Surrogate-model predictions

Formula & Functional & Work of interfacial separation [J m-2] \\
\hline
C2/m CoGe(100) on P4132 Ta3Al2C(110) & ML-predicted r²SCAN+rVV10 & 4.08 \\
hexagonal NbB2(0001)/orthorhombic CoGe2(110) & ML-predicted r²SCAN+rVV10 & 4.26 \\
hexagonal LaCu2(10-10)/CsCl-type TiRe(110) & ML-predicted r²SCAN+rVV10 & 3.69 \\
Pm-3m MgAu(110) on Fm-3m Pt(110) & ML-predicted r²SCAN+rVV10 & 3.41 \\